{"formula": "Mg2Ge3O8", "sg": "Pmn2_1", "xc": "ML-HSE06", "estimated least direct gap [eV]": 4.7}
{"formula": "ZnSe2(110)", "sg": "Pa-3", "xc": "ML-r²SCAN", "estimated gap at face [eV]": 1.0}
{"formula": "Rb2CsAl3F12", "sg": "R-3m", "xc": "ML-r2SCAN shifted to the HSE06 gap", "onset of direct absorption at 1 per μm [eV]": 9.5}
{"formula": "Fr6Cs4Th5Se15", "sg": "C2/m", "xc": "ML-r2SCAN+rVV10 shifted to the HSE06 gap", "onset of direct absorption at 10 per μm [eV]": 3.5}
{"formula": "Ti3Ni2Ga", "sg": "Fd-3m", "xc": "ML-r²SCAN", "wavelength (dip in reflectance) [nm]": 520}
{"formula": "Sm7Co13Ir14Pt3C14", "sg": "Cm", "xc": "ML-r²SCAN", "hydrostatic bulk modulus [GPa]": 218}
{"formula": "Ca3Pd", "sg": "Cmcm", "xc": "ML-r²SCAN", "states at the Fermi level [per eV per atom]": 0.55}
{"formula": "Er3Hf4Co13Ge12", "sg": "Pmmn", "xc": "ML-r²SCAN", "elastic constant (C66) [GPa]": 103}
{"formula": "AgO5Ge", "sg": "P4/mmm", "xc": "ML-r²SCAN", "bulk over shear modulus": 2.4}
{"formula": "BaZnP2O7", "sg": "P-1", "xc": "ML-r²SCAN", "electron density of states mass [m_e]": 0.5}
{"formula": "Pa7Al8InRu14", "sg": "P2/m", "xc": "ML-r²SCAN", "unscreened plasma energy of free electrons [eV]": 2.3}
{"formula": "Fr3KCd4Rh4F24", "sg": "I4/mmm", "xc": "ML-r2SCAN shifted to the HSE06 gap", "onset of direct absorption at 10 per μm [eV]": 4.9}
{"formula": "KRbTiTe3O12", "sg": "R-3m", "xc": "ML-r2SCAN with spin–orbit coupling", "valence spin splitting coefficient α [eV Å]": 0.000}
{"formula": "MnPt2F6", "sg": "P-3m1", "xc": "ML-r2SCAN+U shifted to the HSE06 gap", "estimated onset above band gap [eV]": 0.16}
{"formula": "Ta2Ga3", "sg": "C2/m", "xc": "ML-r²SCAN", "longitudinal sound speed [km/s]": 4.7}
{"formula": "Li3GaS3", "sg": "P2_1/c", "xc": "ML-r²SCAN", "elastic constant (C44) [GPa]": 16}